amorphous In0.46Sn0.24Mg0.22W0.08O1.63 was studied in ML-r2SCAN (remark: a learned potential made the glass), where its zero-frequency dielectric constant equals 15.

Within ML-r2SCAN, amorphous B0.74Na0.15P0.11O1.46 (remark: a learned potential made the glass) is found to have a zero-frequency dielectric constant of 4.6.

amorphous Ge0.28Si0.27Te0.32S0.13 was studied in ML-r2SCAN (remark: a learned potential made the glass), where its zero-frequency dielectric constant equals 15.

amorphous In0.68Zn0.2La0.08Ga0.04O1.4 was studied in ML-r2SCAN (remark: a learned potential made the glass), where its zero-frequency dielectric constant equals 16.

Within ML-r2SCAN, amorphous ZrSiScOxNy (Zr:Si:Sc = 52:30:18, O:N = 75:25) (remark: a learned potential made the glass) is found to have a zero-frequency dielectric constant of 18.

amorphous Si81Y19 oxynitride with 73% N was studied in ML-r2SCAN (remark: a learned potential made the glass), where its zero-frequency dielectric constant equals 10.

Within ML-r2SCAN, amorphous Ta0.85Sn0.15O2.425 (remark: a learned potential made the glass) is found to have a zero-frequency dielectric constant of 18.

amorphous Ge47Te23S30 was studied in ML-r2SCAN (remark: a learned potential made the glass), where its zero-frequency dielectric constant equals 23.

Within ML-r2SCAN, amorphous Sn54Si27Ag19 oxide (remark: a learned potential made the glass) is found to have a zero-frequency dielectric constant of 12.

Within ML-r2SCAN, amorphous Ga0.08Te0.86Se0.06 (remark: a learned potential made the glass) is found to have a zero-frequency dielectric constant of 34.

Within ML-r2SCAN, amorphous Ge0.05As0.2S0.75 (remark: a learned potential made the glass) is found to have a zero-frequency dielectric constant of 6.5.

Within ML-r2SCAN, amorphous Ta0.67Si0.25Ti0.08O2.335 (remark: a learned potential made the glass) is found to have a zero-frequency dielectric constant of 14.

Within ML-r2SCAN, amorphous Zr0.77Ta0.15Sr0.08O1.995 (remark: a learned potential made the glass) is found to have a zero-frequency dielectric constant of 22.

amorphous Nb0.53Hf0.47O2.265 was studied in ML-r2SCAN (remark: a learned potential made the glass), where its zero-frequency dielectric constant equals 20.

amorphous Al70Zr28Si2 oxynitride with 8% N was studied in ML-r2SCAN (remark: a learned potential made the glass), where its zero-frequency dielectric constant equals 13.

amorphous La77Al23 oxide was studied in ML-r2SCAN (remark: a learned potential made the glass), where its zero-frequency dielectric constant equals 23.